Estimates, from a fitted model

For each compound: ML-estimated bulk modulus B [GPa]; ML-estimated thermal conductivity [W/(m K)]
Rb2YTe3 21 1.1
Cs2P3.8Sb0.2Pd3O14 31 3.3
Tm₂Ru₂N₆O₂₁ 30 1.6
Cs₄Rb₃Bi₃Mo₂O₁₄ 27 0.69
FeBi₂ 61 5.4
ClIO₂Rb₂ 17 0.65
Hf4Al8GeC9 180 21
Na2MgSe2O12H8 34 1.4
ZrFeF₆ 11 1.8
ClHfNi 77 5.1
Nb₀.₂₇O₁₇Ta₈.₇₃ 240 3.5
GaNi2 (P-3m1) 170 28
SrPt₃B 150 35
Yb₂Hf₂O₇ 190 2.7
Ni4Ta2O9 (P-3c1) 190 4.9
Cs(SnSb)2 28 5.0